Learned estimates of DFT results (not first-principles results)

Calculations on C2H8AsNO3 in No. 4 with ML-r2SCAN+rVV10 yield a predicted E_gap of 4.5 eV.
With ML-r2SCAN meta-GGA, we obtain for Be2TeS in No. 115 a predicted E_gap of 2.1 eV.
With ML-r2SCAN+rVV10, we obtain for MgLi2Si4Se2S2 in No. 164 a predicted E_gap of 0.9 eV.
With ML-r2SCAN meta-GGA, we obtain for K2NaCdClO4 in C2/c a predicted E_gap of 2.3 eV.
Calculations on NbSn11Ba4O16 in No. 1 with ML-r2SCAN meta-GGA yield a predicted E_gap of 0.5 eV.
With ML-DFT (PBEsol), we obtain for Ag2CaAs2 in No. 139 a predicted E_gap of 0.0 eV.
With ML-r2SCAN meta-GGA, we obtain for IrPdBi2O8 in No. 160 a predicted E_gap of 0.0 eV.
Calculations on Sb2Mn3Co in R-3m with ML-DFT-LDA yield a predicted E_gap of 0.0 eV.